Calculated results with some random noise added

1. diamond cubic Si [Fd-3m], (Cᵢ + In_Si) complex: approximate HSE06 Eb (positive if bound) for In_Si⁻¹ + Cᵢ⁰ -> (In_Si-Cᵢ)⁻¹ 0.91 eV
2. quartz (SiO₂) [P3₂21], point defect Fᵢ: approximate HSE06 (remark: F_i(+1) can rearrange into a lower defect; F_i can rearrange into a lower defect) ε(+1/0) − Ev 0.93 eV